Learned estimates of DFT results for known or invented materials (not simulated directly):

ML-r2SCAN+rVV10 predicts that InBi₄Sb₃Te₁₂ [P1] has a rigidity modulus of 15.4 GPa.
ML-r²SCAN predicts that a-SiO₂–K₂O–B₂O₃–Na₂O (74.2 mol% SiO₂, 18.2 mol% K₂O, 4.4 mol% B₂O₃, 3.1 mol% Na₂O) (remark: a learned potential made the glass) has a zero-frequency dielectric constant of 5.52.
ML-HSE06 predicts that a (001)-oriented orthorhombic La₂TiO₅ surface (from the bulk band edges) has an IP of 6.08 eV.
ML-r2SCAN+rVV10 predicts that Ba₃YP₃ [P2₁/c] has a mh of 3.17 mₑ.